Estimated by a model fitted to DFT

HoRh(110) (Pm$\bar{3}$m) on top of alumina(01$\bar{1}$2) (R$\bar{3}$c); ML-predicted r2SCAN+rVV10 (remark: this method failed a lab check: work of separation); separation work 1.97 J/m^2
CuAu(101) bonded to scheelite-type calcium molybdate (001); ML-predicted r2SCAN+rVV10 (remark: this method failed a lab check: a work of adhesion's change between two substrates); ideal work of separation (W$_{sep}$) 0.52 J/m^2